Machine-learning estimates, not calculations

* Pd(100) (Fm-3m) on top of Al5C3N(0001) (P63/mmc): estimated r2SCAN+rVV10 (remark: this method failed a lab check: work of separation) ideal work of separation 2.7 J m⁻²
* ZrGe(001) (Pnma) on top of PtTe2(0001) (P-3m1): estimated r2SCAN+rVV10 ideal work of separation 1.29 J m⁻²
* Na(110) on Mo2C(110) (ζ-Fe2N structure): estimated r2SCAN+rVV10 (remark: this method has passed no lab check, and failed one on pairs that react) ideal work of separation 1.38 J m⁻²
* Pm-3m TbZn(110) on P63mc PbI2(0001) [4H polytype]: estimated r2SCAN+rVV10 (remark: this method failed a lab check: work of separation) ideal work of separation 1.04 J m⁻²
* YP(100) (Fm-3m) on top of Be(0001) (P63/mmc): estimated r2SCAN+rVV10 ideal work of separation 1.28 J m⁻²
* NaF(001)/Rh(001) interface: estimated r2SCAN+rVV10 (remark: this method failed a lab check: a work of adhesion's change between two substrates) ideal work of separation 0.47 J m⁻²
* ZrS2(0001) (P-3m1) on top of Ag2ZnSnS4(110) (I-42m): estimated r2SCAN+rVV10 ideal work of separation 0.28 J m⁻²
* Au(111) (Fm-3m) on top of Ta2Te3(20-1) (C2/m): estimated r2SCAN+rVV10 ideal work of separation 0.76 J m⁻²
* GaF3(0001) (R-3c) on top of PbS(111) (Fm-3m): estimated r2SCAN+rVV10 ideal work of separation 0.72 J m⁻²
* ScAl3(111) (Pm-3m) on top of Sn(101) (I41/amd): estimated r2SCAN+rVV10 ideal work of separation 1.66 J m⁻²
* In(101) (I4/mmm) on top of ThS2(100) (Pnma): estimated r2SCAN+rVV10 (remark: this method failed a lab check: work of separation) ideal work of separation 0.48 J m⁻²
* FePt(001) (P4/mmm) on top of BaAg2(011) (Imma): estimated r2SCAN+rVV10 ideal work of separation 2.12 J m⁻²
* TiB2(0001) (P6/mmm) on top of SiC(111)A (F-43m): estimated r2SCAN+rVV10 (remark: this method failed a lab check: work of separation) ideal work of separation 5.4 J m⁻²
* C2/m TiO(201) on Pmc21 AlInN2(110) [wurtzite (10-10)]: estimated r2SCAN+rVV10 (remark: this method failed a lab check: work of separation) ideal work of separation 2.41 J m⁻²
* TiSi-terminated Ti5Si3(10−11)/CuAu(101) interface: estimated r2SCAN+rVV10 (remark: this method has passed no lab check, and failed one on pairs that react) ideal work of separation 3.16 J m⁻²
* NbIr(110) (P4/mmm) on top of ErMg(110) (Pm-3m): estimated r2SCAN+rVV10 ideal work of separation 3.49 J m⁻²
* Pnnm FeAs2(001) on I41/amd TiO2(101): estimated r2SCAN+rVV10 ideal work of separation 0.88 J m⁻²
* Ag(111) on TiO2-ended SrTiO3(001) (cubic perovskite structure): estimated r2SCAN+rVV10 (remark: this method failed a lab check: a work of adhesion's change between two substrates) ideal work of separation 0.86 J m⁻²
* Au(100) (Fm-3m) on top of Pt(110) (Fm-3m): estimated r2SCAN+rVV10 ideal work of separation 3.09 J m⁻²
* YMg(110) (Pm-3m) on top of VB(010) (Cmcm): estimated r2SCAN+rVV10 ideal work of separation 3.21 J m⁻²
* Hf5Te4(100) (I4/m) on top of In(001) (I4/mmm): estimated r2SCAN+rVV10 ideal work of separation 1.13 J m⁻²
* Hf(0001) (P63/mmc) on top of HfN(100) (Fm-3m): estimated r2SCAN+rVV10 ideal work of separation 2.94 J m⁻²
* Na2S(111) (Fm-3m) on top of BaTiO3(010) (Amm2): estimated r2SCAN+rVV10 ideal work of separation 0.45 J m⁻²
* Cu2ZnSnS4(100) (I-4) on top of AgCl(100) (Fm-3m): estimated r2SCAN+rVV10 ideal work of separation 0.64 J m⁻²
* Ni(110) (Fm-3m) on top of TaIr3(110) (Pm-3m): estimated r2SCAN+rVV10 ideal work of separation 4.23 J m⁻²
* LaGa2(0001) (P6/mmm) on top of Xe(111) (Fm-3m): estimated r2SCAN+rVV10 (remark: this method failed a lab check: work of separation) ideal work of separation 0.25 J m⁻²
* NbRh3(110) (Pm-3m) on top of TaN(10-10) (P-62m): estimated r2SCAN+rVV10 ideal work of separation 4.88 J m⁻²
* PrAlO3(01-12) (R-3c) on top of Si(100) (Fd-3m): estimated r2SCAN+rVV10 ideal work of separation 2.16 J m⁻²
* Cu3Al(001) (Pmmn) on top of Zr3AlN(021) (Cmcm): estimated r2SCAN+rVV10 ideal work of separation 3.36 J m⁻²
* WSi-terminated W5Si3(110)/Pd(001) interface: estimated r2SCAN+rVV10 (remark: this method has passed no lab check, and failed one on pairs that react) ideal work of separation 4.78 J m⁻²
* LaB6(111) (Pm-3m) on top of NdMg2(111) (Fd-3m): estimated r2SCAN+rVV10 ideal work of separation 2.16 J m⁻²
* CuAu3(100) (Pm-3m) on top of LaBr3(10-10) (P63/m): estimated r2SCAN+rVV10 (remark: this method failed a lab check: work of separation) ideal work of separation 0.49 J m⁻²